Surrogate-model predictions for real and hypothetical materials:

With ML-DFT (r2SCAN), we obtain for hexagonal IrRuInBa3O9 in P63mc a volume per atom of 14.5 Å³/atom. Calculations on monoclinic Al2CdCl8 in C2/c with ML-hybrid DFT (HSE06) yield a high-frequency polarizability α∞ of 25.0 Å³ per formula unit. Calculations on monoclinic PdLaSi in C2/m with ML-DFT (r2SCAN) yield an unscreened free-carrier plasma energy ħω_p of 3.31 eV. With ML-DFT (r2SCAN), we obtain for tetragonal Ga4Zn3Y2Ge in P-4m2 an imaginary part of the interband dielectric function at 0.5 eV of 74. With ML-r2SCAN+rVV10, we obtain for monoclinic CoH26C16N4O10 in C2/c a net magnetic moment μ of 0.052 μB per atom. With ML-DFT (r2SCAN), we obtain for triclinic Pt5Ni4 in P1 a reflectance (λ = 450 nm) of 65.2 %. With ML-DFT (r2SCAN), we obtain for rhombohedral GaInZn3O6 in R3m a lattice vibrational free energy at 50 K of 62.7 meV per atom. With ML-r2SCAN+rVV10, we obtain for amorphous In85Fe10Si5 oxide (remark: a learned potential made the glass) an average cation coordination number of 5.49. With ML-r2SCAN+rVV10, we obtain for Mg7SnTe8 in Fm-3m an atomisation energy per atom of 3.16 eV atom⁻¹. Calculations on Mg3Mo2 in I4/mmm with ML-DFT (r2SCAN) (remark: probably metallic, and in good metals electrons carry most of the heat) yield a minimal lattice thermal conductivity (k_min) of 0.98 W m⁻¹ K⁻¹. With ML-DFT (r2SCAN), we obtain for tetragonal Ga2NiHf in I4/mmm a lowest-energy plasmon of 16.5 eV. With ML-DFT (r2SCAN), we obtain for monoclinic GaNiCa in P2/m a Poisson coefficient of 0.282. With ML-DFT (r2SCAN), we obtain for orthorhombic TaZrMg in Cmme an imaginary part of the interband dielectric function at 5 eV of 7.78. Calculations on the cubic SrF2(110)/cubic Cu3NbS4(110) heterointerface with ML-r2SCAN+rVV10 with HSE06 band edges yield a conduction band offset of SrF2 with respect to Cu3NbS4 of 2.46 eV. Calculations on trigonal AgV2K3Cs2Se8 in P-3m1 with ML-DFT (r2SCAN) yield a Young's modulus of elasticity of 18.7 GPa. Calculations on the N-terminated TaN(0001) (tungsten carbide type)/K(110) interface with ML-r2SCAN+rVV10 (remark: this method failed a lab check) yield a min(W_sep, 2γ_metal) of 0.278 J/m2.